# Output of a DFT surrogate for materials that may not exist (not calculations)

[ML-r2SCAN+rVV10 and r2SCAN] CaGaInSe4 (space group C2): IR intensity summed over all modes = 1599 km/mol
[ML-r2SCAN+U and HSE06] Ra2CrNbO6 (space group P63/mmc): IR intensity summed over all modes = 13112 km/mol
[ML-r2SCAN+rVV10 and r2SCAN] Mg4AlGa3Te4O6 (space group C2221): IR intensity summed over all modes = 10023 km/mol
[ML-r2SCAN+rVV10 and r2SCAN] Mg4Se3Te (space group R3m): IR intensity summed over all modes = 2174 km/mol
[ML-DFT-r2SCAN] Ba4Ti3O10 (space group Cmce): IR intensity summed over all modes = 21948 km/mol
[ML-r2SCAN+rVV10 and PBEsol+U] FeS4 (space group C2/c): IR intensity summed over all modes = 440 km/mol
[ML-r2SCAN+rVV10 and r2SCAN] Bi4Se5S (space group P21/m): IR intensity summed over all modes = 6325 km/mol
[ML-DFT-r2SCAN] BaMgWO5 (space group P21/c): IR intensity summed over all modes = 7525 km/mol